# Properties predicted by machine learning for possibly hypothetical materials

| Formula | Symmetry | Case | Functional | Remark | Result |
|---|---|---|---|---|---|
| glassy SiBNbOx (Si:B:Nb = 65:19:16) | - | - | ML-r2SCAN with HSE06's shift | a learned potential made the glass; this method failed a lab check | estimated Tauc bandgap Eg 5.06 eV |
| BaB2Se6 | #64 | Sb substitutional on Se | ML-hybrid DFT (HSE06) | further charges may be stable | trap level Et − Ev (-/0) 1.37 eV |
| Hf5ZrTa3Bi3 | Cmmm | - | ML-DFT (r2SCAN) | - | rigidity modulus 38.7 GPa |
| Y10Zr2Co4NiTe8 | Cm | - | ML-r2SCAN+rVV10 | - | ΔHf -1.02 eV atom⁻¹ |
| glassy Ge–As–Sb–Se (22 at.% Ge, 15 at.% As, 24 at.% Sb and 39 at.% Se) | - | - | ML-r2SCAN with HSE06's shift | a learned potential made the glass; this method failed a lab check | estimated Tauc bandgap Eg 0.78 eV |
| glassy SiBMgOx (Si:B:Mg = 60:26:14) | - | - | ML-r2SCAN with HSE06's shift | a learned potential made the glass; this method failed a lab check | estimated Tauc bandgap Eg 7.18 eV |
| CuAlO2 | P63/mmc | interstitial H | ML-hybrid DFT (HSE06) | further charges may be stable | trap level Et − Ev (0/+) 0.76 eV |
| YMg7Zn7AgSe16 | #5 | - | ML-DFT (r2SCAN) | - | electron effective mass m* 0.205 m0 |
| SrNiAs2O7 | #14 | - | ML-r2SCAN+U | without LO-TO splitting | highest Γ-point phonon frequency 931 cm^-1 |
| hexagonal WN (0001)/hexagonal WC (11-20) interface | - | - | ML-r2SCAN+rVV10 | this method failed a lab check | work of interfacial separation 6.33 J/m^2 |
| glassy GaSnSiOx (Ga:Sn:Si = 57:25:18) | - | - | ML-r2SCAN+rVV10 | a learned potential made the glass | ΔEf -2.09 eV atom⁻¹ |
| Ba0.5Sr0.5Ti0.5Ge0.5O3/Ag0.5K0.5SbO3 heterojunction on a (001) NdScO3 substrate | - | - | an ML model of a dielectric-dependent hybrid with spin–orbit coupling | this method failed a lab check | conduction band lineup (K0.5Ag0.5SbO3 measured from Ba0.5Sr0.5Ti0.5Ge0.5O3) -2.75 eV |
| Al2HgSnO6 (0 1 1) | #2 | from the bulk band edges | ML-hybrid DFT (HSE06) | - | IP 8.12 eV |
| hexagonal Ca5P3O12F (11-20) deposited on hexagonal YSF (0001) | - | - | ML-r2SCAN+rVV10 with HSE06 band edges | - | valence band lineup (Ca5P3O12F measured from YSF) -1.63 eV |
| Cu2InBTe4 | #188 | - | ML-DFT (r2SCAN) | - | electron effective mass m* 0.30 m0 |
| CoSi4 | #229 | diffusion of interstitial Si, path: the easiest | ML-r2SCAN on a learned potential's paths | - | migration energy ΔEm 0.54 eV |
| Rb2CrCl5 | Pnma | (010) surface, from the bulk band edges | ML-hybrid DFT (HSE06) | - | IP 6.97 eV |
| LaYO2Br2 | #99 | - | ML-r2SCAN, quasi-harmonic to first order | - | direction-averaged linear expansion coefficient αL(300 K) computed with the r2SCAN functional 15.9 ppm/°C |
| ZrB4 | #127 | - | ML-DFT-PBEsol | - | rigidity modulus 127 GPa |
| Sr6GeN2 | C2/m | - | ML-hybrid DFT (HSE06) | - | estimated Eg 0.00 eV |
| Cu2V3GaS8 | #156 | - | ML-hybrid DFT (HSE06) | - | estimated Eg 0.78 eV |
| Eu3Al2H3Cl3O6 | #2 | - | ML-DFT (r2SCAN) | - | estimated Eg 0.58 eV |
| orthorhombic BaZnF4 (010) deposited on cubic KZnF3 (110) | - | - | ML-r2SCAN+rVV10 with HSE06 band edges | - | valence band lineup (BaZnF4 measured from KZnF3) -0.40 eV |
| Hf | #194 | dilute solid solution of aluminum | ML-DFT (r2SCAN) | - | E_sol relative to the pure solute element -0.63 eV |
| La2YFe33SiAs2 | #6 | - | ML-DFT (r2SCAN) | - | plasma energy ħω_p 2.27 eV |
| glassy Hf-Si-Zr-O-N (cation ratio Hf:Si:Zr = 57:24:19, N/(N+O) = 0.05) | - | - | ML-DFT (r2SCAN) | a learned potential made the glass | static relative permittivity 15.6 |
| glassy MgHfAlOx (Mg:Hf:Al = 40:32:28) | - | - | ML-r2SCAN+rVV10 | a learned potential made the glass | Young's modulus 141 GPa |
| glassy AlSnInOx (Al:Sn:In = 37:34:29) | - | - | ML-r2SCAN+rVV10 | a learned potential made the glass | ΔEf -2.26 eV atom⁻¹ |
| Cs2VBr2Cl4 | I4/mmm | - | ML-r2SCAN+U+rVV10 | - | electron effective mass m* 3.9 m0 |
| Pd3AgP | P21/m | (011) surface | ML-DFT-PBEsol | - | E_vac − EF 4.68 eV |
| MgBeSe2 | I-42d | Ni on Mg's site | ML-r2SCAN with HSE06 band edges | further charges may be stable | trap level Et − Ev (0/+) 0.45 eV |
| MgV4Zn3Cd4Cu4Se16 | #12 | - | ML-DFT (r2SCAN) | - | ΔHf -0.72 eV atom⁻¹ |